Calculated results with some random noise added

molybdenite (MoS2) [No. 194], V_{Mo}-V_{S} complex; approximate HSE06; E_b for p-type limit, E_F = E_v (energy cost of separating the pair) 2.34 eV
HfO2 [Pca21], Al on Hf's site next to Ti on Hf's site; approximate HSE06; E_b for Al_{Hf}′ + Ti_{Hf}′′ -> (Al_{Hf}-Ti_{Hf})′′′ (energy cost of separating the pair) -0.16 eV
monoclinic ZrO2 [P21/c], interstitial F next to interstitial H; approximate HSE06 (remark: F_i–H_i can rearrange into a lower defect; F_i can rearrange into a lower defect); E_b for F_{i}′ + H_{i}′ -> (F_{i}-H_{i})′′ (energy cost of separating the pair) -0.5 eV
Si, N_{Si}-V_{Si} complex; approximate HSE06; E_b for neutral defects (energy cost of separating the pair) 2.16 eV
Ge, Al_{Ge}-N_{Ge} complex; approximate HSE06; E_b for Al_{Ge}′ + N_{Ge}′ -> (Al_{Ge}-N_{Ge})′′ (energy cost of separating the pair) 0.73 eV
wurtzite GaN [P63mc], Al on Ga's site next to interstitial Ga; approximate HSE06 (remark: the host may rearrange around Al_Ga–Ga_i(+1)); E_b for neutral defects (energy cost of separating the pair) 0.14 eV
beta-Si3N4, P_{Si}-V_{Si} complex; approximate HSE06 (remark: the host may rearrange around P_Si–v_Si(-2); P_Si–v_Si can rearrange into a lower defect; v_Si can rearrange into a lower defect); E_b for P_{Si}^• + V_{Si}′′′ -> (P_{Si}-V_{Si})′′ (energy cost of separating the pair) 1.99 eV
cubic In2O3, F_{O}-Mg_{In} complex; approximate HSE06; E_b for F_{O}^• + Mg_{In}^× -> (F_{O}-Mg_{In})^• (energy cost of separating the pair) 0.41 eV
CuAu-type In0.5Ga0.5As, H_{i}-H_{i} complex, alloy in an ordered configuration; approximate HSE06; E_b for E_F = E_v + E_g/2 (energy cost of separating the pair) 0.73 eV
GaP, Zn_{Ga}-Zn_{Ga} complex; approximate HSE06; E_b for Zn_{Ga}′ + Zn_{Ga}′ + h⁺ -> (Zn_{Ga}-Zn_{Ga})′ (energy cost of separating the pair) 0.01 eV
AlN, Ge_{Al}-Li_{Al} complex; approximate HSE06; E_b for Ge_{Al}^• + Li_{Al}′ -> (Ge_{Al}-Li_{Al})^× (energy cost of separating the pair) 0.61 eV
monoclinic ordered Hf0.5Zr0.5O2 [No. 7], Mg_{Hf}-Ta_{Hf} complex, alloy in an ordered configuration; approximate HSE06 (remark: the host may rearrange around Mg_Hf–Ta_Hf(+2); the host may rearrange around Mg_Hf(+1); a lower state of Mg_Hf(+1) may be missing); E_b for Fermi level at the host's own trapped hole's level (energy cost of separating the pair) -0.04 eV
4H-SiC, Be_{Si}-P_{Si} complex; approximate HSE06; E_b for neutral defects (energy cost of separating the pair) 2.92 eV
sapphire (Al2O3), C_{O}-Ti_{Al} complex; approximate HSE06 (remark: C_O–Ti_Al(+7) may not be converged; the host may rearrange around C_O–Ti_Al(+7); C_O(+6) may not be converged); E_b for p-type limit, E_F = E_v (energy cost of separating the pair) -2.24 eV
C [Fd-3m], Al on C's site next to As on C's site; approximate HSE06; E_b for Al_{C}′ + As_{C}^• -> (Al_{C}-As_{C})^× (energy cost of separating the pair) -0.54 eV
β-Ga2O3 [No. 12], Ge_{Ga}-Zn_{Ga} complex; approximate HSE06; E_b for Ge_{Ga}^• + Zn_{Ga}^• -> (Ge_{Ga}-Zn_{Ga})^•• (energy cost of separating the pair) -0.58 eV
hexagonal La2O3 [P-3m1], F on O's site next to interstitial O; approximate HSE06 (remark: the host may rearrange around F_O–O_i(0); a level of F_O(0) may be missing); E_b for neutral defects (energy cost of separating the pair) 2.07 eV
alpha-quartz SiO2, Sn_{Si}-V_{Si} complex; approximate HSE06 (remark: Sn_Si–v_Si(-2) can rearrange into a lower defect; Sn_Si–v_Si(-2) may not be converged; Sn_Si–v_Si can rearrange into a lower defect; the host may rearrange around v_Si(-2)); E_b for Sn_{Si}^× + V_{Si}′′ -> (Sn_{Si}-V_{Si})′′ (energy cost of separating the pair) 2.17 eV
cubic BAs [F-43m], Si on As's site next to a vacancy of B; approximate HSE06; E_b for neutral defects (energy cost of separating the pair) 1.18 eV
cubic Y2O3, Ca_{Y}-V_{O} complex; approximate HSE06; E_b for Ca_{Y}′ + V_{O}^•• -> (Ca_{Y}-V_{O})^• (energy cost of separating the pair) 0.82 eV
c-BN, Mg_{B}-S_{N} complex; approximate HSE06; E_b for neutral defects (energy cost of separating the pair) 5.35 eV
HfSiO4 [I41/amd], Y on Hf's site next to Y on Hf's site; approximate HSE06; E_b for p-type limit, E_F = E_v (energy cost of separating the pair) 0.38 eV
tetragonal SrTiO3 [I4/mcm], Mg on Ti's site next to interstitial H; approximate HSE06 (remark: sensitive to the host's soft mode; the perfect host can distort, which the reference lacks; the host may rearrange around Mg_Ti–H_i(+1); the host may rearrange around Mg_Ti(0)); E_b for Mg_{Ti}^× + H_{i}^• -> (Mg_{Ti}-H_{i})^• (energy cost of separating the pair) 0.38 eV